Estimates, from a fitted model

Columns: ML-estimated C44 [GPa]; ML-estimated total thermal conductivity [W m⁻¹ K⁻¹]; ML-estimated incompressibility [GPa]; ML-estimated volume per atom [Å^3]; ML-estimated formation enthalpy [eV/atom]
Sr2GaI7 | 5.4 0.445 15 41.6 -1.40
NbZnNi4 | 101 20.4 200 12.34 -0.27
Cs0.03Rb0.97 | 1.37 44.6 2.4 91.1 -0.01
Sm1.8Gd0.2O3 [Ia-3] | 61 4.23 140 16.14 -3.78
Y2Be2Si0.8Ge0.2O7 | 82 4.84 170 10.69 -3.47
VRuMo | 91 18.3 250 14.22 -0.14
PbRe1.8Os0.2O6 | 55 3.52 140 13.10 -1.55
Ta5PC2 [I4/mcm] | 161 19.3 280 13.53 -0.73
La2TeH4 | 34.3 3.94 62 16.76 -1.01
Cu3B2(SiO4)3 | 65 6.2 120 10.26 -2.35
Ga0.5Y0.5N | 76 8.5 150 13.70 -1.22
KBaF3 | 15.2 2.42 40 20.4 -3.67
Mn0.98Mg0.01Ca0.002Ba0.008CO3 [R-3c] | 43.2 3.81 110 10.40 -1.87
InAsS4 | 19.4 2.06 21 24.7 -0.35
Rb3CrF6 | 14.4 1.10 37 17.95 -3.07
K0.92Cs0.08B5.67 | 77 40.2 130 10.98 -0.15